Formula; Space group; System; Theory; Remark; Result
triclinic Cs3Ca2CdF9; P-1; Cu_Cd defect, under the most favorable growth conditions for the defect; ML-r2SCAN+rVV10 with HSE06 band edges; further charges may be stable; E_form (EF at midgap) -0.1 eV
Na2Ge3Te2I4; P-3m1; interstitial H; an ML model of the study of a defect (r2SCAN+rVV10, against HSE06's band edges); further charges may be stable; defect formation energy for a midgap Fermi level, minimized over the allowed atomic chemical potentials 1.5 eV